{"formula": "Pt7V9Ti9Hf2La", "sg": "Cm, no. 8", "xc": "ML-r²SCAN", "ħω_p [eV]": 2.0}
{"formula": "Ca6As2Pt24Pb", "sg": "Pmn21, no. 31", "xc": "ML-r²SCAN", "ħω_p [eV]": 2.7}
{"formula": "Pd18Ni4Cu15Al4Sc5", "sg": "P4mm, no. 99", "xc": "ML-r²SCAN", "ħω_p [eV]": 3.4}
{"formula": "Y3Ge2S", "sg": "Immm, no. 71", "xc": "ML-r²SCAN", "ħω_p [eV]": 3.4}
{"formula": "SnAu2Ca3", "sg": "Cmcm, no. 63", "xc": "ML-r²SCAN", "ħω_p [eV]": 3.2}
{"formula": "SnIn2Ba2", "sg": "C2/m, no. 12", "xc": "ML-r²SCAN", "ħω_p [eV]": 2.0}
{"formula": "Ta6Y2P", "sg": "R-3m, no. 166", "xc": "ML-r²SCAN", "ħω_p [eV]": 2.9}
{"formula": "CrTi3C4", "sg": "Pm-3m, no. 221", "xc": "ML-r²SCAN", "ħω_p [eV]": 3.6}
{"formula": "Ca7LaSb16Ru16", "sg": "I4/mmm, no. 139", "xc": "ML-r²SCAN", "ħω_p [eV]": 2.4}
{"formula": "Cu2Cr8Se", "sg": "Cmmm, no. 65", "xc": "ML-r²SCAN", "ħω_p [eV]": 1.8}
{"formula": "RuFe2Ta3", "sg": "P4/mmm, no. 123", "xc": "ML-r²SCAN", "ħω_p [eV]": 4.1}
{"formula": "Cr20Fe15Sb2Au3", "sg": "P-6m2, no. 187", "xc": "ML-r²SCAN", "ħω_p [eV]": 1.9}
{"formula": "Pt4V2F3", "sg": "Pm-3m, no. 221", "xc": "ML-r2SCAN, from the Fermi surface", "average Drude plasma frequency [eV]": 3.4}
{"formula": "Cu2Pd2P", "sg": "Ccc2, no. 37", "xc": "ML-r²SCAN", "ħω_p [eV]": 3.7}
{"formula": "Al2Ir2CoCrFe2", "sg": "P-4m2, no. 115", "xc": "ML-r²SCAN", "ħω_p [eV]": 3.2}
{"formula": "La2Al3InSiAu6", "sg": "R-3m, no. 166", "xc": "ML-r²SCAN", "ħω_p [eV]": 4.4}
{"formula": "Mn5Ga3", "sg": "P4/mmm, no. 123", "xc": "ML-r²SCAN", "ħω_p [eV]": 3.8}
{"formula": "Sc2Rh3Au3", "sg": "Pmmm", "xc": "ML-r²SCAN", "ħω_p [eV]": 4.2}
{"formula": "Zn4Fe10Ni5B6Pt2", "sg": "I4/mmm, no. 139", "xc": "ML-r²SCAN", "ħω_p [eV]": 3.0}
{"formula": "Ag4Tl2ZrMg18Ac2", "sg": "P42/mcm, no. 132", "xc": "ML-r²SCAN", "ħω_p [eV]": 3.2}
{"formula": "CuPt3Rh2P4", "sg": "P-4m2, no. 115", "xc": "ML-r²SCAN", "ħω_p [eV]": 4.0}
{"formula": "PtPdLa", "sg": "Imma, no. 74", "xc": "ML-r²SCAN", "ħω_p [eV]": 3.2}
{"formula": "Ni4SrSb12", "sg": "Im-3, no. 204", "xc": "ML-r²SCAN", "ħω_p [eV]": 3.6}
{"formula": "In3Ir2Zr3", "sg": "P-62m, no. 189", "xc": "ML-r²SCAN", "ħω_p [eV]": 3.4}
{"formula": "InCoIrCu", "sg": "F-43m", "xc": "ML-r²SCAN", "ħω_p [eV]": 5.1}
{"formula": "Rh2Sn3CoPr9", "sg": "I4/mmm, no. 139", "xc": "ML-r²SCAN", "ħω_p [eV]": 2.2}
{"formula": "CuNi3Er3", "sg": "Cmcm, no. 63", "xc": "ML-r²SCAN", "ħω_p [eV]": 3.2}
{"formula": "PtCr2TaN", "sg": "P4/mmm, no. 123", "xc": "ML-r²SCAN", "ħω_p [eV]": 3.6}
{"formula": "Sc8Zr2Mg5Te5", "sg": "P4/mmm, no. 123", "xc": "ML-r²SCAN", "ħω_p [eV]": 2.5}
{"formula": "Ag7Cu2Zn6YLa5", "sg": "P-3m1, no. 164", "xc": "ML-r²SCAN", "ħω_p [eV]": 3.4}
{"formula": "Mg2Ba", "sg": "Fd-3m, no. 227", "xc": "ML-r²SCAN", "ħω_p [eV]": 3.5}
{"formula": "AuCu3In2Ce2", "sg": "P3m1, no. 156", "xc": "ML-r2SCAN, from the Fermi surface", "average Drude plasma frequency [eV]": 2.7}